The numbers that follow are not calculations or measurements: all are machine-learned estimates of what the specified method would give. Some random noise has been added.

Our estimated HSE06 estimate of the interstitial detachment energy (cost of moving the added interstitial far from the cluster, all species neutral) for Ni at an interstitial site held at a vacancy with two Al on neighbouring lattice sites in silicon is 2.1 eV.
With the estimated HSE06 functional, the defect-pair binding energy for the first-neighbour pair formed by As on the Ga sublattice and a single P atom replacing O in Ga2O3 (C2/m) (remark: all defects neutral) works out to 1.6 eV.
The stepwise interstitial binding energy for the Mo_i defect added to a single Si3V defect in Ge (remark: all defects neutral), according to estimated HSE06, is 3.9 eV.
Result for the first-neighbour pair formed by the Ru_Be substitutional defect and Nb substituting for Be in BeO, estimated HSE06 level, binding energy (separated minus paired, all defects neutral): 2.4 eV.
According to estimated HSE06, the stepwise interstitial binding energy for Pd at an interstitial site trapped by a vacancy decorated with three N on adjacent substitutional sites in silicon (remark: all defects neutral) equals 1.7 eV.
With estimated HSE06, the pair stabilization energy (energy saved by combining two neutral defects into a neutral complex) for the Be_Ge substitutional defect in the first coordination shell of Ru at an interstitial site in Ge (Fd-3m) is 1.8 eV.
The estimated HSE06 neutral-pair binding energy for a complex of one Ta atom in an interstitial position and W occupying one Si site at nearest-neighbour separation in SiGe (F-43m) is 2.4 eV.
With the estimated r2SCAN functional, the relaxed work of separation (cost per unit area of detaching the film, with the impurity on the more favourable face) for the Pt(111)-on-CeO2(111) (fluorite structure) interface carrying 1.0e15 atoms/cm² of S (remark: not checked against measurements) works out to 0.33 J/m2.
The association energy (energy released on pairing, with all species neutral) that estimated HSE06 assigns to a defect pair in SiGe, ordered as zinc blende (the real alloy is random) with a single Ag interstitial next to substitutional P on the Si site is 0.27 eV.
Based on estimated HSE06, the binding energy for Cu occupying one Si site in the first coordination shell of the Au-on-Si substitution in Si (remark: all defects neutral) is estimated at about 0.68 eV.
In the estimated r2SCAN description of an extra Al atom between lattice sites at the boundary between Ge(110) and a film of Tl (remark: an idealized interface), the minimum segregation energy (interface minus semiconductor interior, at the most favourable site) is -2.3 eV.
Here the segregation energy (minimum dopant energy over interface sites minus its energy within the semiconductor) for substitutional Ga where LaGa2 meets Si(110) (remark: an idealized interface) is given by estimated r2SCAN as about -1.03 eV.
We report the estimated HSE06 binding energy (separated minus paired, all defects neutral) for a defect pair in bulk 2H-WS2 with F substituting for S next to a single H atom replacing S as about 1.0 eV.
The neutral-pair binding energy (positive when the pair is more stable than its separate neutral parts) obtained with estimated HSE06 for F on a host lattice site and Be substituting for Ge on neighbouring sites in Ge is 1.72 eV.
